Neural-network predictions for materials that may not exist (not calculations).

We ran ML-r2SCAN on C14 Mn26 Si3 (P-3, #147) and found that its smallest principal plasma frequency is 1.42 eV. When K24Na16Nb5O30 (C2/m) is calculated with ML-r2SCAN+rVV10, the smallest principal plasma frequency is 0.04 eV. When RuZn2Ge (P63/mmc) is calculated with ML-r2SCAN, the smallest principal plasma frequency is 3.75 eV. We ran ML-r2SCAN on Ag1 Ba3 Rh2 (P4/mmm, #123) and found that its smallest principal plasma frequency is 2.78 eV. When Cr4 La1 Sc8 Ti3 (P-3m1, #164) is calculated with ML-r2SCAN, the smallest principal plasma frequency is 1.20 eV. When Sr2MgPt3Ga4 (P-4m2) is calculated with ML-r2SCAN, the smallest principal plasma frequency is 3.22 eV. When Hf1 Y3 Zn1 (Cmcm, #63) is calculated with ML-r2SCAN, the smallest principal plasma frequency is 1.39 eV. We ran ML-r2SCAN on Al1 Cu1 In1 Zn1 (P4mm, #99) and found that its smallest principal plasma frequency is 7.67 eV. We ran ML-r2SCAN on ZrTi3Bi (C2/m) and found that its smallest principal plasma frequency is 1.20 eV. We ran ML-r2SCAN+rVV10 on Ag1 Cu2 Ga1 Te4 (I-42m, #121) and found that its smallest principal plasma frequency is 3.34 eV. When B2 Mo1 Ta2 (P4/mbm, #127) is calculated with ML-r2SCAN, the smallest principal plasma frequency is 3.21 eV. When Ag4 Ca1 Sb2 (R-3m, #166) is calculated with ML-r2SCAN, the smallest principal plasma frequency is 1.99 eV. We ran ML-r2SCAN on TiNb3Fe3Pd8Rh15 (R3m) and found that its smallest principal plasma frequency is 2.00 eV. We ran ML-r2SCAN on Au5 Ba6 P1 (Immm, #71) and found that its smallest principal plasma frequency is 2.41 eV. We ran ML-r2SCAN on Au5 Zn4 (I4/mmm, #139) and found that its smallest principal plasma frequency is 7.57 eV. We ran ML-r2SCAN on Sc3N2H2 (R-3m) and found that its smallest principal plasma frequency is 2.52 eV.